# Estimates from a network trained on simulations for materials that may not exist (not simulated directly)

According to ML-DFT-r2SCAN, TaW$_{15}$B$_{16}$ in C2, monoclinic has a solar absorptance of an opaque sample of 34 %.
According to ML-DFT-r2SCAN, ThPt$_{4}$Zn in Cmmm, orthorhombic has a solar absorptance of an opaque sample of 41 %.